Estimated by a model fitted to DFT

zincblende indium phosphide, gallium-oxygen pair (Ga_{P}–Oᵢ) / ML-predicted DFT-HSE06 / association energy (Ga_{P}[2+] + Oᵢ[0] → (Ga_{P}–Oᵢ)[2+], isolated defects minus complex): 0.58 eV
h-boron nitride (P6₃/mmc), fluorine-selenium pair (F_{N}–Se_{N}) / ML-estimated DFT-HSE06 / association energy (F_{N}[0] + Se_{N}[+] → (F_{N}–Se_{N})[+], isolated defects minus complex): 0.97 eV
4H-SiC (P63mc), Cl on C's site next to Zn on C's site / surrogate DFT-HSE06 / association energy (Cl_{C}[3+] + Zn_{C}[−] → (Cl_{C}–Zn_{C})[2+], isolated defects minus complex): 1.73 eV
wurtzite ZnO (P63mc), Ag on Zn's site next to C on O's site / surrogate DFT-HSE06 / association energy (Ag_{Zn}[−] + C_{O}[0] → (Ag_{Zn}–C_{O})[−], isolated defects minus complex): 0.36 eV
polar orthorhombic hafnium oxide (Pca2₁), copper-oxygen pair (Cuᵢ–Oᵢ) / ML-DFT-HSE06 / association energy (Cuᵢ[2+] + Oᵢ[0] → (Cuᵢ–Oᵢ)[2+], isolated defects minus complex): 0.21 eV
low quartz (silica), hydrogen-lithium pair (Hᵢ–Liᵢ) / surrogate DFT-HSE06 / association energy (Hᵢ[+] + Liᵢ[+] → (Hᵢ–Liᵢ)[2+], isolated defects minus complex): -1.15 eV
β-Si3N4 (P63/m), Zn on Si's site next to a vacancy of N / ML-estimated DFT-HSE06 / association energy (Zn_{Si}[2−] + V_{N}[0] → (Zn_{Si}–V_{N})[2−], isolated defects minus complex): 1.5 eV
rutile germanium dioxide, tin-chlorine pair (Sn_{Ge}–Clᵢ) / ML-DFT-HSE06 / association energy (neutral defects, isolated defects minus complex): 0.02 eV
silicon-I, fluorine-hydrogen pair (Fᵢ–Hᵢ) / ML-predicted DFT-HSE06 / association energy (Fᵢ[+] + Hᵢ[−] → (Fᵢ–Hᵢ)[0], isolated defects minus complex): 1.57 eV
2H-tungsten disulfide, calcium-niobium pair (Ca_{W}–Nb_{W}) / ML-predicted DFT-HSE06 / association energy (Ca_{W}[2−] + Nb_{W}[−] → (Ca_{W}–Nb_{W})[3−], isolated defects minus complex): -1.12 eV
2H-tungsten diselenide, rhenium-zinc pair (Re_{W}–Zn_{W}) / ML-DFT-HSE06 / association energy (Re_{W}[+] + Zn_{W}[−] → (Re_{W}–Zn_{W})[0], isolated defects minus complex): 0.64 eV
diamond-cubic germanium (Fd3̄m), indium-cobalt pair (In_{Ge}–Coᵢ) / ML-DFT-HSE06 / association energy (Fermi level at the conduction band minimum, isolated defects minus complex): 0.38 eV
hafnon (hafnium silicate), arsenic-zinc pair (As_{Hf}–Zn_{Si}) / ML-DFT-HSE06 / association energy (Fermi level at the valence band maximum, isolated defects minus complex): 0.32 eV
rhombohedral lanthanum aluminate (R3̄c), aluminum-nickel pair (Al_{O}–Niᵢ) / ML-predicted DFT-HSE06 / association energy (Fermi level at the conduction band minimum, isolated defects minus complex): 1.11 eV
C (Fd-3m), S on C's site next to Ti on C's site / surrogate DFT-HSE06 / association energy (S_{C}[2+] + Ti_{C}[0] → (S_{C}–Ti_{C})[2+], isolated defects minus complex): 0.43 eV
IGZO (P2/m), magnesium-tin pair (Mg_{Ga}–Sn_{Zn}), an ordered alloy / surrogate DFT-HSE06 / association energy (Fermi level in the middle of the gap, isolated defects minus complex): 0.76 eV